Estimated by a model fitted to DFT

We ran ML-HSE06 on the H interstitial and a single La atom replacing In on neighbouring sites in cubic In2O3 and found that its complex binding energy with E_F at the host's own trapped hole's level is -0.06 eV.
We ran ML-predicted HSE06 on Ti substituting for Ga next to Cd occupying one Ga site in beta-Ga2O3 (C2/m) and found that its energy gain upon Cd_Ga(-1) + Ti_Ga(0) → Cd_Ga–Ti_Ga(-1) is 0.06 eV.
When a complex of C substituting for O and Sr on the Al site in α-Al2O3 is calculated with estimated HSE06, the complex binding energy for total charge +3 is 3.81 eV.
We ran ML-HSE06 on the Ti_Al-Li_i complex in wurtzite AlN (P63mc) and found that its binding energy, neutral complex from neutral partners is 1.83 eV.
We ran surrogate HSE06 on F on As's site next to Re on In's site in CuAu-I ordered InGaAs2 (P-4m2) (an ordered alloy) (remark: shallow levels aren't counted) and found that its transition level for +1/0 relative to the VBM is 0.49 eV.
When the In_Si-Na_Si pair in hafnon (HfSiO4) is calculated with surrogate HSE06 (remark: shallow levels aren't counted), the (-1/-2) level measured from the valence band maximum is 1.74 eV.
We ran ML-predicted HSE06 on P on Ca's site next to a vacancy of Ca in fluorite CaF2 and found that its fixed-charge binding energy for P_Ca(-3) + v_Ca(-2) → P_Ca–v_Ca(-5) is -1.33 eV.
We ran ML-predicted HSE06 on the K_Hf-N_i pair in monoclinic HfO2 (P21/c) and found that its stabilization energy of the pair in K_Hf(-3) + N_i(-3) → K_Hf–N_i(-6) is -1.07 eV.
We ran ML-predicted HSE06 on the Ta_Hf substitutional defect immediately neighbouring Zr at a site normally held by O in Hf0.5Zr0.5O2 in hafnia's polar orthorhombic form, with Hf and Zr in alternate (001) planes and found that its binding energy (positive if they attract) (between neutral defects) is 1.4 eV.
We ran ML-HSE06 on chlorine replacing a silicon atom paired with substitutional gallium on the carbon sublattice in 4H-SiC and found that its pair binding energy at total charge +2 is 2.8 eV.
When the nearest-neighbour configuration of substitutional Cu on the Ga site and La substituting for Ga in zinc-blende GaSb is calculated with surrogate HSE06, the charge-conserving binding energy for Cu_Ga(-1) + La_Ga(0) → Cu_Ga–La_Ga(-1) is 0.16 eV.
When a C_i interstitial beside an Ag atom occupying a Ga site in zinc-blende GaAs is calculated with estimated HSE06, the complex binding energy with E_F at the valence band's top is 1 eV.